Surrogate-model predictions

cubic SrCl$_2$(111)/tetragonal Ag$_4$SiO$_4$(111) interface by estimated r2SCAN+rVV10 -> ideal work of separation (W$_{sep}$) 0.6 J m-2
wurtz-stannite AgCd$_2$GaS$_4$(010)/tetragonal SnO$_2$(110) interface by estimated r2SCAN+rVV10 -> ideal work of separation (W$_{sep}$) 1.1 J m-2
cubic AcH$_2$(110)/orthorhombic BaZnF$_4$(010) interface by estimated r2SCAN+rVV10 (remark: this method failed a lab check: work of separation) -> ideal work of separation (W$_{sep}$) 1.2 J m-2
L12 ThRh$_3$(100)/tetragonal Nb$_4$N$_5$(100) interface by estimated r2SCAN+rVV10 -> ideal work of separation (W$_{sep}$) 3.3 J m-2
Sc(0001) on W$_5$Si$_3$(101) by estimated r2SCAN+rVV10 (remark: this method has passed no lab check, and failed one on pairs that react) -> separation work 4.1 J m-2
I4/mmm BaO2(001) on Cmc21 Al4CO4(110) by estimated r2SCAN+rVV10 -> ideal work of separation (W$_{sep}$) 0.7 J m-2
tetragonal BaTiO$_3$(110)/orthorhombic AlInN$_2$(110) [wurtzite (10-10)] interface by estimated r2SCAN+rVV10 -> ideal work of separation (W$_{sep}$) 2 J m-2
P-3m1 PdTe2(0001) on P63/mcm Hf5Al3N(0001) by estimated r2SCAN+rVV10 -> ideal work of separation (W$_{sep}$) 2.4 J m-2
hexagonal Ti(10$\bar{1}$1)/orthorhombic PtGe$_2$(010) interface by estimated r2SCAN+rVV10 -> ideal work of separation (W$_{sep}$) 3.5 J m-2
tetragonal TiGa$_3$(101)/fcc Au(100) interface by estimated r2SCAN+rVV10 -> ideal work of separation (W$_{sep}$) 2.7 J m-2
orthorhombic ScGe(010)/orthorhombic Ag$_2$BaSnS$_4$(100) interface by estimated r2SCAN+rVV10 (remark: this method failed a lab check: work of separation) -> ideal work of separation (W$_{sep}$) 1.3 J m-2
hexagonal Si$_3$N$_4$(10$\bar{1}$0)/tetragonal BaSrTi$_2$O$_6$(100) [perovskite (110)] interface by estimated r2SCAN+rVV10 -> ideal work of separation (W$_{sep}$) 1.9 J m-2
hexagonal TaS$_2$(0001)/bcc Cr(111) interface by estimated r2SCAN+rVV10 -> ideal work of separation (W$_{sep}$) 2.6 J m-2
Pm-3m Pd3Sn(111) on R-3 In6WO12(0001) by estimated r2SCAN+rVV10 (remark: this method failed a lab check: work of separation) -> ideal work of separation (W$_{sep}$) 0.9 J m-2
hexagonal NbAu$_2$(11$\bar{2}$0)/hexagonal Zr$_5$Si$_3$(0001) interface by estimated r2SCAN+rVV10 -> ideal work of separation (W$_{sep}$) 3.5 J m-2
P63/mmc MoSe2(0001) on Fm-3m PbS(110) by estimated r2SCAN+rVV10 -> ideal work of separation (W$_{sep}$) 0.4 J m-2
TiSi$_2$(001) [Fddd]/rhombohedral RbLuSe$_2$(10$\bar{1}$4) interface by estimated r2SCAN+rVV10 (remark: this method failed a lab check: work of separation) -> ideal work of separation (W$_{sep}$) 0.9 J m-2
orthorhombic TiSi(210)/CsCl-type LiTl(110) interface by estimated r2SCAN+rVV10 -> ideal work of separation (W$_{sep}$) 1.5 J m-2
Ta(110) on Mo-terminated Mo$_2$B(001) by estimated r2SCAN+rVV10 (remark: this method has passed no lab check, and failed one on pairs that react) -> separation work 5.6 J m-2
P63/mmc Cd(0001) on Pm-3n W(110) by estimated r2SCAN+rVV10 -> ideal work of separation (W$_{sep}$) 2.7 J m-2
trigonal AgScSe$_2$(0001)/rhombohedral Sr$_2$NBr(0001) interface by estimated r2SCAN+rVV10 -> ideal work of separation (W$_{sep}$) 0.5 J m-2
α-Ti$_3$AlC$_2$(0001)/cubic SrTiO$_3$(100) interface by estimated r2SCAN+rVV10 (remark: this method failed a lab check: work of separation) -> ideal work of separation (W$_{sep}$) 3.2 J m-2
cubic LiZn(110)/L-Mg$_2$NF(001) interface by estimated r2SCAN+rVV10 (remark: this method failed a lab check: work of separation) -> ideal work of separation (W$_{sep}$) 1 J m-2
trigonal CdAs$_2$O$_6$(10$\bar{1}$0)/cubic NaF(100) interface by estimated r2SCAN+rVV10 -> ideal work of separation (W$_{sep}$) 0.3 J m-2